## P42/mnm MgTa2O6(100) on R-3m Bi2Se3(0001)
ML-r2SCAN+rVV10 with HSE06 band edges results
Ev(film) - Ev(substrate): -2.92 eV

## cubic ZnS(110)/rhombohedral AlF₃(112̄0) interface
ML-r2SCAN+rVV10 with HSE06 band edges results
Ev(film) - Ev(substrate): 5.78 eV